Machine-learning estimates, not calculations

Crystal; Symmetry; System; Functional; Binding energy (positive if they attract) (Li_i(+1) + Ni_i(+3) → Li_i–Ni_i(+4)) [eV]
HfO2; Pca21; extra Li atom between lattice sites adjacent to Ni at an interstitial site; estimated HSE06; -0.4